ML-r2SCAN+D4 gives ZnBeMgH6 (space group P2_1/c) a bulk modulus K of 36 GPa. ML-r2SCAN+rVV10 predicts that P6_1 In2Se3(10-10)/I4/mmm Gd2BiO2(001), coincidence cell 4 (remark: this method failed a lab check) has a W_sep of 2.2 J m-2. ML-r²SCAN gives GaCaP (space group Pnma) a bulk modulus K of 59 GPa. ML-r²SCAN predicts that Sr5O(PO4)3 (space group P63/m) has a mh* of 12 m₀.